Neural-network predictions.

ML-r2SCAN run on Ag₅Cu₅La₁₂ in Immm finished: reflectance at 450 nm = 49 %
ML-r2SCAN run on Au₂CaCu₃ in P6/mmm finished: reflectance at 450 nm = 52 %
ML-r2SCAN run on Zr5Co4 in P63/mcm finished: reflectance at 450 nm = 57 %
ML-r2SCAN run on La₂Rh₁₂Si₇ in P3̄ finished: reflectance at 450 nm = 51 %
ML-r2SCAN run on Cu₂Mo₂Pt₇Sc₂Zr₃ in C2 finished: reflectance at 450 nm = 52 %
ML-r2SCAN run on AgLa₅N₄Ni in P4/mmm finished: reflectance at 450 nm = 30 %
ML-r2SCAN run on Pt₅Si₂Sr in Immm finished: reflectance at 450 nm = 52 %
ML-r2SCAN run on Co₂Mg₄Zn₃ in P3̄m1 finished: reflectance at 450 nm = 61 %
ML-r2SCAN run on Ca₁₃Rb₃Si₁₂ in P3̄m1 finished: reflectance at 450 nm = 40 %
ML-r2SCAN+rVV10 run on Cu₂MgSbSe₄ in I4̄2m finished: reflectance at 450 nm = 30 %
ML-r2SCAN+rVV10 run on Ag5Bi4Se4S5 in I4/mmm finished: reflectance at 450 nm = 46 %
ML-r2SCAN run on Ag₂Au₅Si in I4/mmm finished: reflectance at 450 nm = 58 %
ML-r2SCAN run on ordered Ac₃AsTe₀.₅S₁.₅ in C2/m finished: reflectance at 450 nm = 23 %
ML-r2SCAN run on Ag₃IrMg₄ in P4/mmm finished: reflectance at 450 nm = 68 %
ML-r2SCAN run on AlSc₂Si in I4 finished: reflectance at 450 nm = 46 %
ML-r2SCAN run on Ni3Pd3In2 in Pmmm finished: reflectance at 450 nm = 58 %
ML-r2SCAN run on FeScTa₈W₆ in Pmmm finished: reflectance at 450 nm = 50 %
ML-r2SCAN run on Ge₂InTi₆ in P6̄2m finished: reflectance at 450 nm = 46 %
ML-r2SCAN run on VGe2Os2Pt in P-43m finished: reflectance at 450 nm = 53 %
ML-r2SCAN run on Ti5Sb3Se in P63/mcm finished: reflectance at 450 nm = 40 %
ML-r2SCAN run on La6In5Mg in Cmmm finished: reflectance at 450 nm = 58 %
ML-r2SCAN+rVV10 run on ordered Y₃HfTe₁.₅S₀.₅ in Fm3̄m finished: reflectance at 450 nm = 38 %
ML-r2SCAN+rVV10 run on FFeIn₃ in Cmmm finished: reflectance at 450 nm = 55 %
ML-r2SCAN run on Al₈CuGa₃Li₂Nb₃ in P4/mmm finished: reflectance at 450 nm = 53 %
ML-r2SCAN+U+rVV10 run on Br₆NaV₂ in C2/m finished: reflectance at 450 nm = 15 %
ML-r2SCAN run on C₃Cu₂IrZr₃ in P6̄2m finished: reflectance at 450 nm = 44 %
ML-r2SCAN run on AuCo₃Ir₃Zn₅ in C2/m finished: reflectance at 450 nm = 55 %
ML-r2SCAN run on Al₈Mg₃Zr in P3m1 finished: reflectance at 450 nm = 70 %
ML-r2SCAN run on Al₂GaNi₂PdSi₃ in C2/m finished: reflectance at 450 nm = 54 %
ML-r2SCAN run on AuCu₂Ir in Cmmm finished: reflectance at 450 nm = 60 %
ML-r2SCAN run on Ga₂Ni₇Sr₃ in R3̄m finished: reflectance at 450 nm = 47 %
ML-r2SCAN run on Hf₄Ni₁₂Si in Im3̄m finished: reflectance at 450 nm = 57 %